Predictions of a model fitted to DFT for real and hypothetical materials (not calculations)

formula & symmetry & theory & result \\
\hline
PtInBa₂N₄ & Amm2 & ML-r2SCAN & speed of sound (longitudinal) 4.0 km s⁻¹ \\
IrSrO₃ & Pnma & ML-r2SCAN & site magnetic moment (max.) 0.4 μB \\
In₀.₀₆₂₅Ga₀.₉₃₇₅As₀.₇₅P₀.₂₅/In₀.₄₃₇₅Al₀.₅Ga₀.₀₆₂₅As₀.₆₈₇₅P₀.₃₁₂₅ heterojunction on InP(001) & - & ML-HSE06 + spin-orbit coupling & estimated energy gap of In₀.₄₃₇₅Al₀.₅Ga₀.₀₆₂₅As₀.₆₈₇₅P₀.₃₁₂₅ 1.6 eV \\
Zn3SnSi2O8 & C2 & ML-r2SCAN & cohesive energy of the solid 5.0 eV atom⁻¹ \\